Estimates for ideal, clean interfaces

With ML-estimated r²SCAN+rVV10, we obtain for VN(100) grown on SnTe(110) (remark: this method failed a lab check: work of separation) a work of separation per unit area of 0.68 J m⁻².
With ML-estimated r²SCAN+rVV10, we obtain for I4/mmm ZrH2(101) on R-3m RbLaO2(10-14) (remark: this method failed a lab check: work of separation) a work of separation per unit area of 0.6 J m⁻².
With ML-estimated r²SCAN+rVV10, we obtain for MoP(10-11) grown on ScGe(111) a work of separation per unit area of 3.04 J m⁻².
Calculations on BeO₂H₂(001) grown on InSb(100) with ML-estimated r²SCAN+rVV10 yield a work of separation per unit area of 0.46 J m⁻².
Calculations on YB₂(10-11) grown on GaPO₄(0001) with ML-estimated r²SCAN+rVV10 (remark: this method failed a lab check: work of separation) yield a work of separation per unit area of 2.68 J m⁻².
Calculations on Cu(111) grown on rhombohedral GeTe(11-20) with ML-estimated r²SCAN+rVV10 (remark: this method failed a lab check: work of separation) yield a work of separation per unit area of 1.56 J m⁻².
Calculations on P63/mcm Ta5N6(10-10) on R-3c Ga2O3(01-12) with ML-estimated r²SCAN+rVV10 (remark: this method failed a lab check: work of separation) yield a work of separation per unit area of 3.06 J m⁻².
With ML-estimated r²SCAN+rVV10, we obtain for Rh(111) grown on tetragonal YSi₂(001) a work of separation per unit area of 4.37 J m⁻².
Calculations on PbO(100) grown on Na₃Sb(0001) with ML-estimated r²SCAN+rVV10 yield a work of separation per unit area of 0.31 J m⁻².
Calculations on YGe(001) grown on Lu(10-11) with ML-estimated r²SCAN+rVV10 yield a work of separation per unit area of 2.14 J m⁻².
With ML-estimated r²SCAN+rVV10, we obtain for Ni₃Si(111) grown on La₂O₂S(0001) (remark: this method failed a lab check: work of separation) a work of separation per unit area of 1.44 J m⁻².
Calculations on Pm-3m SrMg(100) on P63/mmc Ta3AlC2(0001) with ML-estimated r²SCAN+rVV10 yield a work of separation per unit area of 2.47 J m⁻².
With ML-estimated r²SCAN+rVV10, we obtain for Na(110) on top of Si₂N₂O(010) (remark: this method failed its lab check) an interface separation energy of 1.41 J m⁻².
Calculations on Ti₅Se₄(110) grown on MgTe₂(100) with ML-estimated r²SCAN+rVV10 (remark: this method failed a lab check: work of separation) yield a work of separation per unit area of 0.47 J m⁻².
With ML-estimated r²SCAN+rVV10, we obtain for Ti₃AlN(111) grown on BaNbO₃(100) a work of separation per unit area of 2.78 J m⁻².
With ML-estimated r²SCAN+rVV10, we obtain for I41md TaAs(103) on Cmcm TiSi2(010) a work of separation per unit area of 2.59 J m⁻².
Calculations on Mo₂N(001) grown on PbS(100) with ML-estimated r²SCAN+rVV10 (remark: this method failed a lab check: work of separation) yield a work of separation per unit area of 1.54 J m⁻².
With ML-estimated r²SCAN+rVV10, we obtain for BaI₂(100) grown on HfO₂(010) (Pbca) a work of separation per unit area of 1 J m⁻².
With ML-estimated r²SCAN+rVV10, we obtain for LiPd(0001) grown on Y₃GaO₆(110) (remark: this method failed a lab check: work of separation) a work of separation per unit area of 1.3 J m⁻².
Calculations on ZnSb(010) grown on CaMg₂As₂(10-11) with ML-estimated r²SCAN+rVV10 yield a work of separation per unit area of 0.6 J m⁻².
Calculations on Tl(0001) on top of Nb₂C(01−12) with ML-estimated r²SCAN+rVV10 (remark: this method has passed no lab check, and failed one on pairs that react) yield an interface separation energy of 1.92 J m⁻².
With ML-estimated r²SCAN+rVV10, we obtain for Fm-3m PrN(100) on P-3m1 MgCl2(0001) a work of separation per unit area of 0.25 J m⁻².
Calculations on Cu(110) grown on Ag₂SeO₄(011) with ML-estimated r²SCAN+rVV10 (remark: this method failed a lab check: work of separation) yield a work of separation per unit area of 1.55 J m⁻².
With ML-estimated r²SCAN+rVV10, we obtain for SnO₂(110) grown on TeO₂(100) a work of separation per unit area of 0.67 J m⁻².
Calculations on Ag₃PS₄(010) grown on CuPN₂(110) with ML-estimated r²SCAN+rVV10 yield a work of separation per unit area of 0.82 J m⁻².
Calculations on Tl(0001) on top of baddeleyite-structured ZrO₂(001) with ML-estimated r²SCAN+rVV10 (remark: this method failed a lab check: a work of adhesion's change between two substrates) yield an interface separation energy of 0.49 J m⁻².
With ML-estimated r²SCAN+rVV10, we obtain for Zr₂Si(101) grown on RbSmO₂(10-14) (remark: this method failed a lab check: work of separation) a work of separation per unit area of 1.33 J m⁻².
Calculations on Rb₂PbCl₆(111) grown on Rb₂PtS₂(011) with ML-estimated r²SCAN+rVV10 yield a work of separation per unit area of 0.59 J m⁻².
Calculations on Pt₂B(10-10) grown on TiRu(100) with ML-estimated r²SCAN+rVV10 yield a work of separation per unit area of 4.97 J m⁻².
With ML-estimated r²SCAN+rVV10, we obtain for Fm-3m Co(111) on I41/amd SrCu2O2(100) (remark: this method failed a lab check: work of separation) a work of separation per unit area of 1.4 J m⁻².
With ML-estimated r²SCAN+rVV10, we obtain for Ta(110) on ZrSi(111) (FeB structure) (remark: this method has passed no lab check, and failed one on pairs that react) an interface separation energy of 4.03 J m⁻².
Calculations on Sc₂Si₂O₇(110) grown on NaF(100) with ML-estimated r²SCAN+rVV10 yield a work of separation per unit area of 0.82 J m⁻².